Estimates, from a fitted model

Table. ML-estimated C12 [GPa].
Y2.888Cr0.152Ga0.88Se0.08 33.4
Na0.92Cs0.08S2 11.6
zirconium germanide (ZrGe) 90
mercury iridium bromide (HgIrBr$_4$) 13.3
cesium copper fluoride (CsCuF$_3$) 22.3
Fm-3m SrTiF6 13.0
Mn2.43Fe0.47Ca0.12Ga0.1188Al1.8612Si3O12 110
silver germanide (AgGe$_2$) 57
niobium silicide (NbSi) (Im$\bar{3}$m, #229) 106
beryllium germanide (BeGe$_2$) (P6$_2$22, #180) 42.6
rubidium chromium fluoride (Rb$_3$Cr$_2$F$_9$) 20.7
Fd-3m O7Tb2Zr2 105
titanium molybdenum carbide (Ti$_{0.95}$Mo$_{0.05}$C$_{0.91}$) 117
DyS$_2$B$_2$O (I4/mmm, #139) 55
strontium dysprosium oxide (Sr$_3$Dy$_4$O$_9$) 87
scandium cobalt oxide (Sc$_2$CoO$_4$) 144
aluminum carbide (Al$_{0.028}$C$_{0.972}$) 125
ordered Li$_{0.5}$Cs$_{0.5}$Cl (Fm$\bar{3}$m, #225) 11.5
Zn3Al2Si3O12 124
As$_{0.8}$Sb$_{0.2}$ 31.6
hafnium europium oxide (Hf$_{0.6}$Eu$_{0.4}$O$_{1.909}$) 97
intermetallic Fe$_{0.7}$Cr$_{0.3}$ 102
sodium lithium oxide (NaLiO) 19.6
sodium potassium nitride (Na$_{2.7}$K$_{0.3}$N) 18.3
intermetallic Cu$_{0.94}$Fe$_{0.06}$ 114
zirconium titanium nitride (Zr$_{0.05}$Ti$_{0.95}$N$_{0.96}$) 131
intermetallic Nb$_{0.19}$Mo$_{0.81}$ 158
thallium selenide (TlSe$_3$) 12.2
intermetallic Pd$_{0.15}$Au$_{0.85}$ 163
intermetallic Fe$_{0.9}$Co$_{1.1}$ (Fm$\bar{3}$m, #225) 151
ordered Rb$_{0.5}$Cs$_{0.5}$F 14.2
intermetallic ZnFeAu$_2$ 132